1. Mn3PtTe8 [R-3m]: ML-r2SCAN+rVV10 cohesive energy Ec including the spin-orbit interaction 3.2 eV per atom
2. Sm2Ni2Hg [Cmmm]: ML-DFT (r2SCAN) cohesive energy Ec including the spin-orbit interaction 4.0 eV per atom
3. Pd3ZnNi8 [R-3]: ML-DFT (r2SCAN) cohesive energy Ec including the spin-orbit interaction 4.2 eV per atom
4. Pt2PdGe [C2/m]: ML-DFT (r2SCAN) cohesive energy Ec including the spin-orbit interaction 4.9 eV per atom
5. BaRh2(P2O7)2 [P-1]: ML-DFT (r2SCAN) cohesive energy Ec including the spin-orbit interaction 5.4 eV per atom
6. Sc2GeSbIr4Se9 [Immm]: ML-DFT (r2SCAN) cohesive energy Ec including the spin-orbit interaction 4.4 eV per atom
7. Cd8Sb [I4/mmm]: ML-DFT (r2SCAN) cohesive energy Ec including the spin-orbit interaction 1.7 eV per atom
8. Mo6TcIn5 [Cmmm]: ML-DFT (r2SCAN) cohesive energy Ec including the spin-orbit interaction 4.1 eV per atom